## V11Ru (P213)
ML-r²SCAN results
optical dielectric constant (real part, 633 nm): -1.8